silicon niobium zirconium oxide glass (Nb/(Si+Nb+Zr) = 0.04, Zr/(Si+Nb+Zr) = 0.03) | ML-DFT-r2SCAN (remark: a learned potential made the glass) | static dielectric constant 4.1
SiSrON glass (25.8 at.% Si, 15.1 at.% Sr, 43.7 at.% O and 15.4 at.% N) | ML-DFT-r2SCAN (remark: a learned potential made the glass) | static dielectric constant 9
amorphous Zr68La32 oxynitride with 20% N | ML-DFT-r2SCAN (remark: a learned potential made the glass) | static dielectric constant 26
amorphous Sb33Ge22S35Se10 | ML-DFT-r2SCAN (remark: a learned potential made the glass) | static dielectric constant 20
strontium silicon boron oxide glass (Si/(Sr+Si+B) = 0.3, B/(Sr+Si+B) = 0.29) | ML-DFT-r2SCAN (remark: a learned potential made the glass) | static dielectric constant 8
amorphous B50Al30Si20 oxide | ML-DFT-r2SCAN (remark: a learned potential made the glass) | static dielectric constant 4.5
ZrTiON glass (32.1 at.% Zr, 3.6 at.% Ti, 50.2 at.% O and 14.1 at.% N) | ML-DFT-r2SCAN (remark: a learned potential made the glass) | static dielectric constant 27
amorphous Hf81Lu19 oxynitride with 13% N | ML-DFT-r2SCAN (remark: a learned potential made the glass) | static dielectric constant 20
amorphous Hf75La25 oxynitride with 44% N | ML-DFT-r2SCAN (remark: a learned potential made the glass) | static dielectric constant 25
silicon zinc aluminum oxide glass (Zn/(Si+Zn+Al) = 0.25, Al/(Si+Zn+Al) = 0.16) | ML-DFT-r2SCAN (remark: a learned potential made the glass) | static dielectric constant 5.9
aluminum lanthanum hafnium oxide glass (La/(Al+La+Hf) = 0.33, Hf/(Al+La+Hf) = 0.13) | ML-DFT-r2SCAN (remark: a learned potential made the glass) | static dielectric constant 16
niobium gallium oxide glass (Ga/(Nb+Ga) = 0.49) | ML-DFT-r2SCAN (remark: a learned potential made the glass) | static dielectric constant 15